Estimates from a network trained on simulations for known or invented materials (not simulated directly).

| formula | space group | case | functional | remark | result |
|---|---|---|---|---|---|
| C$_{16}$H$_{12}$CoZn$_6$S$_2$ | C2/c | (110) facet, from the bulk band edges | ML-r2SCAN+rVV10 | - | ionization potential 4.72 eV |
| Nd4O4S3 | Amm2 | - | ML-r2SCAN+rVV10 | - | bulk modulus 100 GPa |
| MoPuNa$_2$O$_6$ | P2$_1$/c | - | ML-HSEsol | - | estimated band gap 1.91 eV |
| Gd2Si3O9 | P63/mcm | - | ML-r²SCAN | - | shear modulus 49 GPa |
| Ir$_2$Ag$_3$Sr$_2$ | Pmm2 | - | ML-r²SCAN | - | bulk modulus 76 GPa |
| SnY$_2$Te$_2$Se$_2$ | R$\bar{3}$m | - | ML-r2SCAN+rVV10 | - | shear modulus 18.8 GPa |
| Fm-3m Ag(110) on Pnma LaYO3(100) | - | - | ML-r2SCAN+rVV10 with HSE06 band edges | this method failed a lab check | electron barrier 3.31 eV |
| AlSi glass (atomic ratio Al:Si = 62:38, 2.179 g/cc) | - | - | ML-r2SCAN+rVV10 | a learned potential made the glass | Young's modulus 95 GPa |
| CdCaF$_4$ | Cmc2$_1$ | (010) facet | ML-r2SCAN+rVV10 | - | ionization potential 8.37 eV |
| Zn$_2$CdMgAs$_4$ | P2$_1$ | - | ML-r²SCAN | - | formation energy -0.28 eV/atom |
| In$_{14}$MgTeSe$_7$S$_7$ | P6$_3$/m | - | ML-DD-RSH-CAM with spin-orbit coupling | - | estimated band gap 1.81 eV |
| amorphous W42Si41Hf17 oxynitride with 50% N | - | - | ML-r2SCAN+rVV10 | a learned potential made the glass | Young's modulus 133 GPa |